Surrogate-model predictions

| Compound | System | Method | Remark | E$_{c}$ − ε(1+/0) [eV] |
|---|---|---|---|---|
| bixbyite In$_{2}$O$_{3}$ | Be–N defect pair (Be$_{\mathrm{In}}$–N$_{\mathrm{i}}$) | ML-predicted hybrid DFT (HSE06) | shallow levels aren't counted | 0.6 |